Output of a DFT surrogate for real and hypothetical materials.

ML-r²SCAN gives CaZn4 (I4/mmm) an interband ε2 averaged over 800–2500 nm of 25.6.
ML-r²SCAN gives MoNi2Au (P4/mmm) an interband ε2 averaged over 800–2500 nm of 51.4.
ML-r²SCAN predicts that Zn2Ni3Ru4Pt4 (Imm2) has an interband ε2 averaged over 800–2500 nm of 83.6.
ML-r²SCAN gives SnIrRh3Pb3 (Pnnm) an interband ε2 averaged over 800–2500 nm of 38.7.
ML-r²SCAN gives Y3V3P4Pd4Pt4 (C2/m) an interband ε2 averaged over 800–2500 nm of 33.0.
ML-r²SCAN gives Ca2Pd4ZnSb3 (P-4m2) an interband ε2 averaged over 800–2500 nm of 27.0.
ML-r²SCAN gives Sr8Ca4Sc6In (Im-3) an interband ε2 averaged over 800–2500 nm of 32.3.
ML-r²SCAN gives Sc3Rh2Pd4 (C2/m) an interband ε2 averaged over 800–2500 nm of 36.7.